# ML estimates for possibly hypothetical materials (not simulated directly)

When Ca2 Ni1 Rh1 Sb2 in Ibam is calculated with ML-DFT-r2SCAN, the ε″(633 nm) is 10.3. We ran ML-DFT-r2SCAN on TiNbNi6 in Amm2 and found that its spectral reflectance R(λ) at 633 nm is 61.4 %. When Ge2 La2 Zn3 in C2/m is calculated with ML-DFT-r2SCAN, the interband contribution to ε2 at 3 eV is 16.5. We ran ML-r2SCAN + SOC on Ba1 N6 Zr4 in Cmcm and found that its spin splitting ΔCB is 0.0 meV.